Machine-learning estimates, not calculations

film of monoclinic Ba₂Bi₂O₅(100) on α-Li₃N(112̄0)
functional: ML-r²SCAN+rVV10
W_sep: 1.14 J/m^2

film of CsCl-type YbIn(111) on hexagonal HfB₂(101̄1)
functional: ML-r²SCAN+rVV10
W_sep: 2.73 J/m^2

film of rock-salt TmN(100) on hexagonal CaIn₂P₂(0001)
functional: ML-r²SCAN+rVV10
W_sep: 1.34 J/m^2

film of SiC(100) [F4̄3m] on cubic TbNiSb(110)
functional: ML-r²SCAN+rVV10
W_sep: 3.41 J/m^2

R-3c Zr3O(0001) on Fm-3m Ag(110)
functional: ML-r²SCAN+rVV10
W_sep: 2.86 J/m^2

Pnma IrGe(011) on Fm-3m CsH(100)
functional: ML-r²SCAN+rVV10
remark: this method failed a lab check: work of separation
W_sep: 1.06 J/m^2

Pm-3m Ni3Si(100) on P63/mmc Ti2InN(0001)
functional: ML-r²SCAN+rVV10
W_sep: 5.49 J/m^2

film of monoclinic BiVO₄(010) on rhombohedral B(011̄2)
functional: ML-r²SCAN+rVV10
W_sep: 3.29 J/m^2

film of trirutile MgTa₂O₆(101) on rhombohedral AlF₃(101̄4)
functional: ML-r²SCAN+rVV10
W_sep: 1.28 J/m^2

Pm-3m HoTl(110) on P-31c Ti6O(10-10)
functional: ML-r²SCAN+rVV10
W_sep: 2.89 J/m^2

film of monoclinic Nb₂Se(100) on hexagonal PtSn(101̄0)
functional: ML-r²SCAN+rVV10
W_sep: 1.46 J/m^2

Ti₂N(101) (anti-rutile type)–Al₃Sc(111) interface
functional: ML-r²SCAN+rVV10
remark: this method has passed no lab check, and failed one on pairs that react
W_sep: 2.99 J/m^2

film of cubic TiIr₃(100) on defect chalcopyrite ZnAl₂Se₄(100)
functional: ML-r²SCAN+rVV10
remark: this method failed a lab check: work of separation
W_sep: 2.34 J/m^2

film of cubic ScPd₃(111) on bcc Na(110)
functional: ML-r²SCAN+rVV10
W_sep: 1.53 J/m^2

film of cubic CoAl(111) on 1T-PtTe₂(0001)
functional: ML-r²SCAN+rVV10
W_sep: 2.69 J/m^2

film of orthorhombic LaInO₃(100) on tetragonal AgGaSe₂(110)
functional: ML-r²SCAN+rVV10
W_sep: 1.11 J/m^2

film of γ′-Cu₃Al(100) on cubic Ti₂C(111)
functional: ML-r²SCAN+rVV10
W_sep: 4.09 J/m^2

Imma Ca3GeO(011) on P-3m1 SnSe2(0001)
functional: ML-r²SCAN+rVV10
W_sep: 1.67 J/m^2

film of CsCl-type SmRh(100) on cubic LaSb(100)
functional: ML-r²SCAN+rVV10
W_sep: 2.24 J/m^2

Li₂O(111) (antifluorite type)–NiAl(110) interface
functional: ML-r²SCAN+rVV10
remark: this method failed a lab check: a work of adhesion's change between two substrates
W_sep: 0.62 J/m^2

film of orthorhombic Cu₃Ge(001) on hexagonal Pm(0001)
functional: ML-r²SCAN+rVV10
W_sep: 2.78 J/m^2

film of pyrite-type RuTe₂(110) on orthorhombic NaAlF₄(010)
functional: ML-r²SCAN+rVV10
W_sep: 0.21 J/m^2

film of C49 ZrSi₂(010) on cubic FeNi₃(100)
functional: ML-r²SCAN+rVV10
W_sep: 6.19 J/m^2

film of tetragonal Hf₂Si(101) on hexagonal WC(112̄0)
functional: ML-r²SCAN+rVV10
W_sep: 4.95 J/m^2

film of hexagonal Re(0001) on cubic ScPd₃(111)
functional: ML-r²SCAN+rVV10
W_sep: 4.5 J/m^2

Pm-3m AuZn(100) on Fddd TiSi2(010)
functional: ML-r²SCAN+rVV10
W_sep: 2.39 J/m^2

film of orthorhombic Pt₂Ge₃(201) on orthorhombic Hf₃AlN(021)
functional: ML-r²SCAN+rVV10
W_sep: 3.67 J/m^2

film of orthorhombic FeSe₂(010) on monoclinic TiS₃(001)
functional: ML-r²SCAN+rVV10
W_sep: 0.31 J/m^2

film of hexagonal Sr(0001) on CsCl-type YbPd(111)
functional: ML-r²SCAN+rVV10
W_sep: 2.01 J/m^2

film of cubic ZnAl₂O₄(100) on fluorite CaF₂(110)
functional: ML-r²SCAN+rVV10
W_sep: 1.04 J/m^2

film of rhombohedral LaCuO₃(112̄0) on orthorhombic CaZrO₃(100)
functional: ML-r²SCAN+rVV10
remark: this method failed a lab check: work of separation
W_sep: 2.8 J/m^2

film of fluorite-type PrH₂(111) on rhombohedral Y₂C(0001)
functional: ML-r²SCAN+rVV10
W_sep: 1.38 J/m^2